Predictions of a model fitted to DFT (not calculations)

ZrTi4Ni2 in Cmmm, No. 65 / ML-r2SCAN meta-GGA / hyperbolic spectral bandwidth Δ(ħω) 0.00 eV
Y4Rh2CuAl in R-3m / ML-r2SCAN meta-GGA / hyperbolic spectral bandwidth Δ(ħω) 0.00 eV
Pr2SrV9 in P4/mmm, No. 123 / ML-r2SCAN meta-GGA / hyperbolic spectral bandwidth Δ(ħω) 0.00 eV
Ti2RhAl in P4/mmm, No. 123 / ML-r2SCAN meta-GGA / hyperbolic spectral bandwidth Δ(ħω) 0.00 eV
Ba2GdCu9 in R-3m, No. 166 / ML-r2SCAN meta-GGA / hyperbolic spectral bandwidth Δ(ħω) 0.00 eV
La2IrCu in Amm2, No. 38 / ML-r2SCAN meta-GGA / hyperbolic spectral bandwidth Δ(ħω) 0.00 eV
Ta2BSe in P63/mmc, No. 194 / ML-r2SCAN meta-GGA / hyperbolic spectral bandwidth Δ(ħω) 0.00 eV
Ti3TaW in C2/m, No. 12 / ML-r2SCAN meta-GGA / hyperbolic spectral bandwidth Δ(ħω) 0.00 eV
SrZr3Ga4Ge6 in C2/m, No. 12 / ML-r2SCAN meta-GGA / hyperbolic spectral bandwidth Δ(ħω) 0.00 eV
Zr5NbAl2BiTe3 in P4mm / ML-r²SCAN+rVV10 / hyperbolic spectral bandwidth Δ(ħω) 0.00 eV
Cu4SnPd3W8 in Pm, No. 6 / ML-r2SCAN meta-GGA / hyperbolic spectral bandwidth Δ(ħω) 0.00 eV
MgPt2Co in Cmmm, No. 65 / ML-r2SCAN meta-GGA / hyperbolic spectral bandwidth Δ(ħω) 0.00 eV